About these data: all values are estimated by a machine-learned model of the named method and are neither calculated nor measured. Some random noise has been added.

Turning to Sr (111) on ζ-Fe2N-structured V2C (111) with 13.5 atoms of Si per square nanometre trapped beneath the film (remark: this method has passed no lab check, and failed one on pairs that react), the estimated r²SCAN+rVV10 interfacial work of separation (both surfaces relaxed, impurity retained by the one that binds it more strongly) amounts to about 2.33 J/m2.
The short answer is that the estimated r²SCAN+rVV10 relaxed adhesion energy (work per area to split the interface, minimized over which surface keeps the impurity) for SiO2 (0001) (quartz type) coated with Rh (001), with Mg impurities at 2.9e14 cm⁻² at the boundary (remark: this method failed a lab check: a work of adhesion's change between two substrates) is 0.6 J/m2.
In this work, the relaxed work of separation for the Pd (111)/HfO2 (111) (baddeleyite type) interface with S at an areal density of 9.2 nm^-2 (remark: this method failed a lab check: a work of adhesion's change between two substrates) at the estimated r²SCAN+rVV10 level is about 0.4 J/m2.
The estimated r²SCAN+rVV10 functional places the work of separation (relaxed separated slabs minus the joined interface, per unit area, with the impurity on its preferred side) for Sr (111) on Ta-terminated ε-Fe2N-structured Ta2N (10-11) with 2.8 atoms of S per square nanometre where the two meet (remark: this method has passed no lab check, and failed one on pairs that react) at about 2.2 J/m2.
The separation energy per unit area (after relaxation, impurity kept on the side that minimizes the energy) that estimated DFT (r2SCAN) assigns to Sb (0001) bonded to CuAl2-structured Ta2Si (101) with B at a coverage of 1/2 ML in between (remark: not checked against measurements) is 1.4 J/m2.
Next is Au (001)/HfO2 (-111) (baddeleyite type) with Cl at 0.30 monolayer coverage between film and substrate (remark: this method failed a lab check: a work of adhesion's change between two substrates), where estimated r²SCAN+rVV10 puts the interfacial work of separation at about 0.6 J/m2.
Estimated relaxed work of separation for Cu (111) on C40-structured TaSi2 (0001) with C at 0.85 monolayer coverage where the two meet (remark: not checked against measurements) (estimated DFT (r2SCAN)): about 2.3 J/m2.
Estimated DFT (r2SCAN) work of separation (relaxed, with the impurity staying on whichever surface gives the lower energy) for the Ag (001)/rutile-structured MgF2 (110) junction incorporating S at a coverage of 0.83 ML (remark: not checked against measurements): 0.2 J/m2.
According to estimated DFT (r2SCAN), the impurity-modified work of separation for the W (110)/wurtzite-structured ZnO (10-10) stack with 8.0e14 Al atoms per square centimetre between the layers (remark: not checked against measurements) equals 1.91 J/m2.
With exchange and correlation described by estimated r²SCAN+rVV10, the relaxed work of adhesion for the Au (111)/Ti-terminated 211 MAX-structured Ti2SC (0001) stack with N at a coverage of 0.89 ML between the layers (remark: this method has passed no lab check, and failed one on pairs that react) is 0.3 J/m2.
The estimated r²SCAN+rVV10 value of the relaxed interfacial work of separation for a layer of TiAl (101) on a substrate of olivine-structured BeAl2O4 (101) with F at 7.9 atoms per nm² sandwiched between them (remark: this method failed a lab check: a work of adhesion's change between two substrates) is 1.1 J/m2.
Here the interfacial work of separation (both surfaces relaxed, impurity retained by the one that binds it more strongly) for a layer of W (110) on a substrate of TaN-terminated ε-Fe2N-structured Ta2N (10-11) with H at 0.20 monolayer coverage sandwiched between them (remark: this method has passed no lab check, and failed one on pairs that react) is given by estimated r²SCAN+rVV10 as 3.7 J/m2.
The value we adopt for the estimated DFT (r2SCAN) relaxed work of separation (cost per unit area of detaching the film, with the impurity on the more favourable face) of Ag (111) on GeO2 (101) (rutile type) with N at a dose of 1.4e15 cm^-2 between them (remark: not checked against measurements) is about 0.0 J/m2.
The estimated DFT (r2SCAN) number for the relaxed separation work of CuAu (101)/tugarinovite-structured WO2 (100) with 7.2 atoms of Cl per square nanometre between film and substrate (remark: not checked against measurements) is about 0.3 J/m2.
Checked the estimated r²SCAN+rVV10 work of separation (relaxed separated slabs minus the joined interface, per unit area, with the impurity on its preferred side) for the TiAl (101)/HfO2 (-111) (baddeleyite type) stack with a sheet density of 1.1e15 B atoms per cm² between the layers (remark: this method failed a lab check: a work of adhesion's change between two substrates) and got 1.9 J/m2.
Estimated r²SCAN+rVV10 work of adhesion (energy per area to part the interface into relaxed surfaces, leaving the impurity where the energy is lower) for In (101) in contact with HfO2 (100) (polar orthorhombic hafnia type) across an interface containing an amount of O equivalent to 1/2 ML (remark: this method failed a lab check: a work of adhesion's change between two substrates): about 1.72 J/m2.
Using estimated DFT (r2SCAN), we find that the separation energy per unit area (after relaxation, impurity kept on the side that minimizes the energy) for Cr (110) bonded to X2 oxyorthosilicate-structured Y2SiO5 (001) with 0.54 ML of N in between (remark: not checked against measurements) is about 0.7 J/m2.
For a system consisting of the In (101)/rock salt-structured SrO (001) boundary decorated with 1.2e15 F atoms per square centimetre (remark: this method failed a lab check: a work of adhesion's change between two substrates), the estimated r²SCAN+rVV10 interfacial work of separation (both surfaces relaxed, impurity retained by the one that binds it more strongly) is 1.27 J/m2.
